{"compound": "InGaF6", "space_group": "P-31c", "method": "ML-r²SCAN", "estimated logarithmic volume derivative of the minimum direct bandgap [eV]": -1.97}
{"compound": "Ce3 Sb4", "space_group": "I-43d, no. 220", "method": "ML-r2SCAN+rVV10", "estimated logarithmic volume derivative of the minimum direct bandgap [eV]": 0.69}
{"compound": "Nb1 O13 Ta1 Ti4", "space_group": "P2/m, no. 10", "method": "ML-r²SCAN", "estimated logarithmic volume derivative of the minimum direct bandgap [eV]": -1.59}
{"compound": "Ba2H3I", "space_group": "P-3m1", "method": "ML-r²SCAN", "estimated logarithmic volume derivative of the minimum direct bandgap [eV]": 0.31}
{"compound": "BaCe2HgS5", "space_group": "I4/mcm", "method": "ML-r²SCAN", "estimated logarithmic volume derivative of the minimum direct bandgap [eV]": 2.56}
{"compound": "F5 Hg1 V1", "space_group": "P2₁2₁2₁, no. 19", "method": "ML-r2SCAN+U", "estimated logarithmic volume derivative of the minimum direct bandgap [eV]": 0.60}
{"compound": "K5 Li5 Mn1 O6", "space_group": "R-3, no. 148", "method": "ML-r2SCAN+U", "estimated logarithmic volume derivative of the minimum direct bandgap [eV]": -3.69}
{"compound": "Fe1 Mg1 O9 V2 W1", "space_group": "P312, no. 149", "method": "ML-r2SCAN+U", "estimated logarithmic volume derivative of the minimum direct bandgap [eV]": 1.35}
{"compound": "H12 Mn1 N2 O4 Si16", "space_group": "P-1, no. 2", "method": "ML-r2SCAN+rVV10", "estimated logarithmic volume derivative of the minimum direct bandgap [eV]": 1.74}
{"compound": "C₄H₁₈LaCl₂O₈", "space_group": "C2/c, no. 15", "method": "ML-r2SCAN+rVV10", "estimated logarithmic volume derivative of the minimum direct bandgap [eV]": -1.93}
{"compound": "ZnV2O6", "space_group": "Imm2", "method": "ML-r2SCAN+U", "estimated logarithmic volume derivative of the minimum direct bandgap [eV]": 1.55}
{"compound": "Br8 Cd2 Si1", "space_group": "C2/m, no. 12", "method": "ML-r²SCAN", "estimated logarithmic volume derivative of the minimum direct bandgap [eV]": 0.06}
{"compound": "Ba1 O6 Ta2", "space_group": "P4₂/mnm, no. 136", "method": "ML-r²SCAN", "estimated logarithmic volume derivative of the minimum direct bandgap [eV]": -3.68}
{"compound": "F6 K1 Mn1 Rb2", "space_group": "C2/m, no. 12", "method": "ML-r2SCAN+U", "estimated logarithmic volume derivative of the minimum direct bandgap [eV]": 0.40}
{"compound": "O23 P4 S2 Si4", "space_group": "P-1, no. 2", "method": "ML-r2SCAN+U", "estimated logarithmic volume derivative of the minimum direct bandgap [eV]": -3.23}
{"compound": "As2 Co2 Cu1 O8", "space_group": "P-1, no. 2", "method": "ML-r2SCAN+U", "estimated logarithmic volume derivative of the minimum direct bandgap [eV]": -0.15}